Compound & Theory & Remark & Conduction band discontinuity ΔEc (positive if higher in the second layer) [eV] \\
\hline
AlAs0.375P0.625/Al0.375Ga0.625As on GaAs(001) & ML-HSE06 with spin–orbit coupling & this method failed a lab check & 0.51 \\
In0.125Al0.125Ga0.75As0.4375Sb0.5625/In0.1875Al0.8125As0.75Sb0.25 on InP(001) & ML-HSE06 with spin–orbit coupling & this method failed a lab check & 0.31 \\
In0.5Ga0.5As/Al0.3125Ga0.6875As0.75Sb0.25 on GaAs(001) & ML-HSE06 with spin–orbit coupling & this method failed a lab check & 0.66 \\
Al0.1875Ga0.8125Sb/InAs, strained to InAs (110) & ML-HSE06 with spin–orbit coupling & this method failed a lab check & -1.09 \\